These calculated values have been blurred a little, so none is exact

polar orthorhombic HfO2 (Pca21), complex of the V_O defect and a single O vacancy at nearest-neighbour separation by approximate HSE06 → binding energy evaluated at the host's own trapped hole's level -0.36 eV
alpha-Al2O3, nearest-neighbour configuration of the N_O substitutional defect and H at an interstitial site by approximate HSE06 (remark: N_O–H_i(+4) may not be converged; the host may rearrange around N_O–H_i(+4)) → binding energy (positive if they attract) (N_O(+3) + H_i(+1) → N_O–H_i(+4)) -0.92 eV